Machine-learning estimates, not calculations

An arsenic–lanthanum defect pair (As_O–La_Be) in wurtzite BeO (P63mc, hexagonal) was studied in ML-estimated HSE06 hybrid DFT (remark: shallow levels aren't counted), where its (1+/2+) defect level above the top of the valence band equals 2.3 eV.